Estimates for ideal, clean interfaces

## film of YSi$_2$ (001) (I4$_1$/amd) on ZrTe (11$\bar{2}$0) (P$\bar{6}$m2)
ML-r2SCAN+rVV10 results
work per unit area to separate the interface into two free surfaces: 1.52 J/m²

## film of Co (0001) on Ni$_2$B (112)
ML-r2SCAN+rVV10 results
remark: this method has passed no lab check, and failed one on pairs that react
reversible work per unit area to separate the interface into two free surfaces: 4.08 J/m²

## P-3m1 TiTe2(0001) on R-3m RbHoSe2(0001)
ML-r2SCAN+rVV10 results
remark: this method failed a lab check: work of separation
work per unit area to separate the interface into two free surfaces: 0.26 J/m²

## I41/amd Sn(110) on I4/mmm La2O2Te(101)
ML-r2SCAN+rVV10 results
remark: this method failed a lab check: work of separation
work per unit area to separate the interface into two free surfaces: 0.55 J/m²